Approximate values from a learned model (not simulated directly)

At the ML-r2SCAN+rVV10 level, KAu2Sb2 in P4/nmm shows an atomization energy per atom of 3.17 eV/atom.

According to ML-r2SCAN, ScY2CON in R-3m has an electron polaron effective mass of 0.370 mₑ.